Machine-learning estimates, not calculations

ML-estimated HSE06 predicts that a complex of Hf on the O site and Sc on the Hf site in Hf0.5Zr0.5O2 in hafnia's polar orthorhombic form, with Hf and Zr in alternate (001) planes has a defect-pair binding energy for Hf_O(+1) + Sc_Hf(-1) → Hf_O–Sc_Hf(0) of 0.8 eV.
ML-r2SCAN gives the interstitial Se atom, q = -2 in SiO2 (P3221) (α-quartz) a migration barrier of 0.6 eV.
estimated r2SCAN predicts that Ni on interstitial sites carrying total charge +3 in HfO2 (P21/c) (monoclinic) has a migration energy of 3.58 eV.
ML-predicted HSE06 hybrid DFT predicts that a substitutional Cl impurity at the Te site complexed with vanadium in an interstitial position in CdTe (remark: shallow levels aren't counted) has a (2+/+) level relative to the valence band maximum of 1.05 eV.